* Ta8B5PtS12 (P31m): ML-r2SCAN+rVV10 hydrostatic bulk modulus 67 GPa
* Ge10Se3S2O5 (P21/m): ML-r2SCAN+rVV10 hydrostatic bulk modulus 24 GPa
* Mn8V4Ni5Ge5Pd2 (I4/mmm): ML-r2SCAN meta-GGA hydrostatic bulk modulus 128 GPa
* ZnMn3Si2(TaO4)6 (P1): ML-r2SCAN+U hydrostatic bulk modulus 153 GPa